Output of a DFT surrogate for materials that may not exist.

ML-r²SCAN+rVV10 with HSE06 band edges predicts that Pa-3 CoS2(100) on Fm-3m NaI(100) (remark: this method failed a lab check) has an electron barrier height of 2.65 eV.
ML-r2SCAN meta-GGA gives NiPt₂Cu₅ [Pbam, no. 55] a modulus of elasticity in shear of 64 GPa.
ML-r2SCAN meta-GGA gives C₃H₅N₅O₃Zn [Cc, no. 9] a me* of 8.4 m0.
ML-r²SCAN+rVV10 with HSE06 band edges predicts that GaSe(0001) (P6₃/mmc) on a Ca₄As₂O(001) substrate has a valence band discontinuity ΔEv (positive if higher in GaSe) of -1.18 eV.
ML-r2SCAN meta-GGA predicts that Sc₆Nb₂C₇ [Pmm2, no. 25] has a predicted electronic band gap of 0.00 eV.
ML-r²SCAN+rVV10 gives Zn₂Po₅ [C2/m, no. 12] an unscreened plasma frequency of 3.09 eV.
ML-r2SCAN meta-GGA gives SrTi₄C₃N₂ [R3̄m, no. 166] an electron-phonon resistivity at 300 K of 28.6 μΩ-cm.
an ML model of a dielectric-dependent hybrid + SOC predicts that the β-(AlₓGa₁₋ₓ)₂O₃ (x = 0.625)/β-Ga₂O₃ heterojunction (substrate: β-Al₂O₃(001)) (remark: this method failed a lab check) has a valence band discontinuity ΔEv (positive if higher in β-Al₁.₂₅Ga₀.₇₅O₃) of -0.22 eV.
ML-r2SCAN meta-GGA gives amorphous SiO₂/HfO₂ with a mixed-oxide dipole layer (50% Tb, 50% Tm) (remark: a learned potential made the glass; this method failed a lab check; the HfO2 is largely crystalline) a ΔVt of -0.329 V.
ML-r2SCAN meta-GGA gives Pt₃Pd in contact with HfO₂ (remark: a learned potential made the glass; this method failed a lab check) an EWF of 5.08 eV.
ML-r²SCAN+rVV10 predicts that SCl2O6 [Imm2] has a predicted electronic band gap of 3.76 eV.
ML-r²SCAN with HSE06 band edges predicts that a Zn_Pb center in PbZn₂Si₂O₇ [Cmcm, no. 63] (remark: further charges may be stable) has a (−/0) thermodynamic transition level above the valence band edge of 4.41 eV.
ML-r2SCAN meta-GGA gives a-Mo₈₄W₁₂Si₄ (remark: a learned potential made the glass) a mass density of 10.80 g/cm^3.
ML-r²SCAN+rVV10 with HSE06 band edges gives a Nb₂CS₂ contact to MoSSe monolayer (Se side down) (remark: this method failed a lab check) an electron barrier height of 1.73 eV.
ML-r²SCAN+rVV10 gives Rh(111) on HfC(110) (rock salt structure) (remark: this method failed a lab check) a work of interfacial separation per unit area of 5.07 J/m2.
ML-r²SCAN+rVV10 predicts that melt-quenched amorphous H₀.₆C₀.₄ (1.914 g/cm3) (remark: a learned potential made the glass) has a modulus of elasticity of 133 GPa.